# A fitted model's guesses

Y3Pd2Zn9 (Immm), Pd and Zn on each other's sites, charge: 0
functional: ML-r2SCAN meta-GGA
energy to exchange two nearby atoms: 0.23 eV

diindium pentatelluride (C2/c), temperature: 300 K
functional: ML-r2SCAN meta-GGA
isotopically pure lattice thermal conductivity: 1.15 W/(m K)